# Neural-network predictions for materials that may not exist (not first-principles results)

Formula  Symmetry  Theory  Result
Hf₇Sr₂O₁₆  R3̄, rhombohedral  ML-DFT-r2SCAN  electronic permittivity 4.26
MoGaSbO₆  P4₂nm, tetragonal  ML-DFT-r2SCAN  electronic permittivity by r2SCAN 5.51